Estimated by a model fitted to DFT

Q: What does estimated r2SCAN+rVV10 give for Pm3̄m HfRu(100) deposited on P2₁/c Pt₅Se₄(001)?
A: The ideal work of separation (W_sep) is 3.42 J/m^2.

Q: What does estimated r2SCAN+rVV10 give for P6/mmm FeSn(10-10) on Fm-3m PtIn2(111)?
A: The ideal work of separation (W_sep) is 1.44 J/m^2.